Approximate values: calculated results with some random noise added.

Density functional theory with approximate r2SCAN+rVV10 with HSE06 band edges puts the conduction offset (film less substrate) for the CuAlTe$_2$ (110) (I$\bar{4}$2d)/SrZrO$_3$ (110) (Pm$\bar{3}$m) heterojunction at 0.26 eV.
The approximate hybrid DFT (HSE06) value of the transition level above valence band (+1/0) for Sn on Hf's site next to interstitial N in monoclinic HfO2 (P21/c) is 2.4 eV.
The entry for tin sitting on aluminum or indium sites where the In$_{0.5}$Al$_{0.5}$As layer meets the underlying InP(001) (0.72 x 10^14 cm^-2) records the approximate DFT (r2SCAN) segregation energy (from the interior of InP) as 0.0 eV.
Q: What is the approximate DFT (r2SCAN) top of the highest hop in which the guest moves for diffusion of Zr-site Sr via Zr vacancies in zirconia (P2$_1$/c, monoclinic, q = -6) (remark: The guest and the vacancy have formal charges of one sign, so they may repel, and be kept together only by the definition)? A: 2.6 eV.
For reference, the approximate hybrid DFT (HSE06) binding energy (positive if they attract) (Na_Ca(-1) + Na_Ca(0) → Na_Ca–Na_Ca(-1)) for a nearest-neighbor $\mathrm{Na_{Ca}}$–$\mathrm{Na_{Ca}}$ pair in fluorite calcium fluoride is 0.12 eV.
The approximate DFT (r2SCAN) functional places the free energy of segregation to grain boundaries for Re in Cu at 650 K at about -0.2 eV.
The upper bound on the migration barrier (within the (2 0 -1) plane) obtained with approximate DFT (r2SCAN) for $\mathrm{Au_{i}}$ migration in alumina (C2/m, θ-phase, q = +1) is 2.77 eV.
This section concerns Ga substituting for Ge or Si at the interface of Ge grown on Si$_{0.25}$Ge$_{0.75}$(001) (1.59 x 10^14 cm^-2) (remark: the alloy is an ordered stand-in), whose segregation energy (from the interior of Si0.25Ge0.75) in approximate DFT (r2SCAN) is about -0.16 eV.
In this work, the binding energy (positive if they attract) (between neutral defects) for a nearest-neighbor $\mathrm{Al_{Zr}}$–$\mathrm{Ga_{Zr}}$ pair in monoclinic zirconia at the approximate hybrid DFT (HSE06) level is 1.8 eV.
Approximate hybrid DFT (HSE06) | a nearest-neighbor $\mathrm{Be_{Ga}}$–$\mathrm{V_{Sb}}$ pair in cubic gallium antimonide (remark: the host may rearrange around Be_Ga–v_Sb(-2)) | metastable transition level above valence band (-1/-2) | about 0.49 eV
For a system consisting of antimony occupying Ge or Si lattice sites at the interface of Si$_{0.75}$Ge$_{0.25}$ on (001)-oriented silicon (1.69 x 10^14 cm^-2) (remark: the alloy is an ordered stand-in), the approximate DFT (r2SCAN) energy relative to the main interface site (in place of Si, in the third atomic layer of Si) is 0.02 eV.
The short answer is that the approximate hybrid DFT (HSE06) metastable transition level above valence band (0/-1) for a nearest-neighbor $\mathrm{Sc_{Ga}}$–$\mathrm{H_{i}}$ pair in alpha-gallium nitride is about 1.37 eV.
The valence offset (film less substrate) obtained with approximate r2SCAN+rVV10 with HSE06 band edges for Pmn21 Te2SO7(010) on F-43m BAs(110) is -2.05 eV.
The approximate r2SCAN+rVV10 value of the work of separation for SrNb$_4$O$_6$ (001) (P4/mmm)/Ag$_3$PO$_4$ (100) (P$\bar{4}$3n) (remark: this method failed a lab check: work of separation) is about 1.98 J/m².
